Machine-learning estimates, not calculations

ML-HSE06 run on monoclinic HfO2 [P21/c], nearest-neighbour pair of the Lu_Hf substitutional defect and a single Fe interstitial (remark: shallow levels aren't counted) finished: ε(-1/-2) referenced to the valence band edge = 5.59 eV
surrogate HSE06 run on wurtzite BeO, P_O-V_Be complex (remark: shallow levels aren't counted) finished: +3/+2 charge-state transition energy above the VBM = 1.24 eV
surrogate HSE06 run on monoclinic ZrO2, nearest-neighbour configuration of Cu on the Zr sublattice and the P-on-O substitution (remark: shallow levels aren't counted) finished: transition level above valence band (+4/+3) = 2.22 eV
surrogate HSE06 run on bixbyite Y2O3, Te on O's site next to interstitial C (remark: shallow levels aren't counted) finished: transition level above valence band (-1/-2) = 3.93 eV
ML-estimated HSE06 run on rutile TiO2 [P42/mnm], Hf_Ti-Nb_Ti pair (remark: shallow levels aren't counted) finished: E(+1/0) − E_VBM = 3.15 eV
ML-estimated HSE06 run on MgO [Fm-3m], B on Mg's site next to Fe on Mg's site (remark: shallow levels aren't counted) finished: transition level above valence band (0/-1) = 5.57 eV
ML-HSE06 run on 4H-SiC, S-on-Si substitution with substitutional Sn on the Si site as its nearest neighbour (remark: shallow levels aren't counted) finished: transition level above valence band (+2/+1) = 1.91 eV
ML-predicted HSE06 run on zinc-blende GaP, first-neighbour pair formed by the F_P substitutional defect and the Ca_Ga substitutional defect (remark: shallow levels aren't counted) finished: E(+1/0) − E_VBM = 1.26 eV
ML-estimated HSE06 run on α-Al2O3, iron on the aluminum site paired with lithium on the aluminum site (remark: shallow levels aren't counted) finished: location of ε(-1/-2) above the valence band edge = 2.14 eV
surrogate HSE06 run on Hf0.5Zr0.5O2 in hafnia's polar orthorhombic form, with Hf and Zr in alternate (001) planes, Ti_Zr-H_i complex (remark: shallow levels aren't counted) finished: ε(+2/+1) referenced to the valence band edge = 0.48 eV
ML-estimated HSE06 run on h-BN [P63/mmc], Mg_B-W_B pair (remark: shallow levels aren't counted) finished: transition level above valence band (-1/-2) = 5.47 eV
ML-predicted HSE06 run on diamond-cubic Ge [Fd-3m], first-neighbour pair formed by the Li interstitial and a single Bi atom replacing Ge (remark: shallow levels aren't counted) finished: transition level above valence band (+2/0) = 0.58 eV